Tm2Ir3Pt9Rh12 (I4/m) by ML-r²SCAN => cohesive energy (E_coh) 5.9 eV per atom
IrRh2Pd2 (P-3m1) by ML-r²SCAN => cohesive energy (E_coh) 5.2 eV per atom
Sr2AuO2Cl (R-3m) by ML-r²SCAN => cohesive energy (E_coh) 4.6 eV per atom
Al2Ru15Rh35O20 (Pm) by ML-r²SCAN => cohesive energy (E_coh) 5.4 eV per atom
Y3Hf2Ti10Zn3Pd2 (P2/m) by ML-r²SCAN => cohesive energy (E_coh) 4.5 eV per atom
Y3RuIn2 (Cmmm) by ML-r²SCAN => cohesive energy (E_coh) 4.4 eV per atom
GaNbMo (Imma) by ML-r²SCAN => cohesive energy (E_coh) 5.1 eV per atom
LaAu2Zn3 (P6/mmm) by ML-r²SCAN => cohesive energy (E_coh) 3.0 eV per atom
Zn3SnIr2Al3 (P-62m) by ML-r²SCAN => cohesive energy (E_coh) 4.0 eV per atom
C16F20O2 (I4mm) by ML-r²SCAN+rVV10 => cohesive energy (E_coh) 5.0 eV per atom
U4CuNiPt4 (Fmmm) by ML-r²SCAN => cohesive energy (E_coh) 6.0 eV per atom
Hf4AlSn7 (Immm) by ML-r²SCAN => cohesive energy (E_coh) 4.6 eV per atom
MnCo2Ir (Fm-3m) by ML-r²SCAN => cohesive energy (E_coh) 5.1 eV per atom
SrY (Pmmn) by ML-r²SCAN => cohesive energy (E_coh) 2.8 eV per atom
Ca2Ga (I4/mmm) by ML-r²SCAN => cohesive energy (E_coh) 2.7 eV per atom
ordered HfMgGe0.5Si0.5 (Pmn21) by ML-r²SCAN => cohesive energy (E_coh) 4.6 eV per atom
Ac2Sb3O9H3 (Pnma) by ML-r²SCAN => cohesive energy (E_coh) 4.8 eV per atom
ZnAu2Al (P4/mmm) by ML-r²SCAN => cohesive energy (E_coh) 3.2 eV per atom
Sc3Al4 (R-3) by ML-r²SCAN => cohesive energy (E_coh) 4.2 eV per atom
Pd6TeO (Amm2) by ML-r²SCAN => cohesive energy (E_coh) 3.9 eV per atom
Ca7Ga2P30 (P-1) by ML-r²SCAN => cohesive energy (E_coh) 3.7 eV per atom
KNpN2Cl (R3) by ML-r²SCAN+rVV10 => cohesive energy (E_coh) 4.9 eV per atom
Sr2Fe4GeAs3 (Amm2) by ML-r²SCAN => cohesive energy (E_coh) 4.0 eV per atom
KCO2Br5 (C2/c) by ML-r²SCAN => cohesive energy (E_coh) 3.0 eV per atom
ScMoB2 (Pmc21) by ML-r²SCAN => cohesive energy (E_coh) 6.1 eV per atom
Zr2V5Pd2Ni (P4/mbm) by ML-r²SCAN => cohesive energy (E_coh) 5.0 eV per atom
Ge18H16O4 (P-1) by ML-r²SCAN+rVV10 => cohesive energy (E_coh) 3.5 eV per atom
Rh7Ga5Be10 (R-3m) by ML-r²SCAN => cohesive energy (E_coh) 4.6 eV per atom
Ta9Cr2WS18 (C2221) by ML-r²SCAN => cohesive energy (E_coh) 5.9 eV per atom
LiBaIr (Fddd) by ML-r²SCAN => cohesive energy (E_coh) 3.8 eV per atom
K2Se2O7 (P1) by ML-r²SCAN => cohesive energy (E_coh) 3.6 eV per atom
Ti3Pt2Ga3 (P-62m) by ML-r²SCAN => cohesive energy (E_coh) 5.0 eV per atom